Estimated by a model fitted to DFT

When the orthorhombic Ni$_{2}$Si(001)/monoclinic Ta$_{2}$O$_{5}$(100) interface is calculated with ML-r²SCAN+rVV10 (remark: this method failed a lab check: work of separation), the work of separation per unit area is 1.24 J/m².
When the cubic TiC(100)/L-Mg$_{2}$NF(001) interface is calculated with ML-r²SCAN+rVV10 (remark: this method failed a lab check: work of separation), the work of separation per unit area is 2.15 J/m².
We ran ML-r²SCAN+rVV10 on P63/mmc Pt2Si3(0001) on P-3m1 Ba3MgNb2O9(11-20) (remark: this method failed a lab check: work of separation) and found that its work of separation per unit area is 1.3 J/m².
We ran ML-r²SCAN+rVV10 on the tetragonal Mn$_{2}$Au(001)/hcp Er(10$\bar{1}$1) interface and found that its work of separation per unit area is 2.91 J/m².
We ran ML-r²SCAN+rVV10 on the trigonal Cs$_{2}$PtC$_{2}$(11$\bar{2}$0)/SiO$_{2}$(001) (P4$_{1}$2$_{1}$2) interface and found that its work of separation per unit area is 2.11 J/m².
We ran ML-r²SCAN+rVV10 on the hexagonal Pt$_{2}$B(10$\bar{1}$0)/hexagonal AlN(10$\bar{1}$0) interface (remark: this method failed a lab check: work of separation) and found that its work of separation per unit area is 2.87 J/m².
When the orthorhombic NiGe(011)/hexagonal Re(10$\bar{1}$0) interface is calculated with ML-r²SCAN+rVV10, the work of separation per unit area is 3.46 J/m².
We ran ML-r²SCAN+rVV10 on the 3C-Ag(110)/tetragonal AlInP$_{2}$(112) [zincblende (110)] interface (remark: this method failed a lab check: work of separation) and found that its work of separation per unit area is 1.33 J/m².
We ran ML-r²SCAN+rVV10 on I-42d MgGeP2(001) on Fd-3m MgRh2O4(100) and found that its work of separation per unit area is 3.47 J/m².
We ran ML-r²SCAN+rVV10 on the face-centered cubic Pd(110)/orthorhombic CaAg(111) interface and found that its work of separation per unit area is 3.4 J/m².
When Sr(001)/Mo-terminated MoB$_{2}$(0001) is calculated with ML-r²SCAN+rVV10 (remark: this method has passed no lab check, and failed one on pairs that react), the interface separation energy is 1.81 J/m².
We ran ML-r²SCAN+rVV10 on the cubic ZrIr$_{3}$(110)/L12 NbRh$_{3}$(110) interface and found that its work of separation per unit area is 7.28 J/m².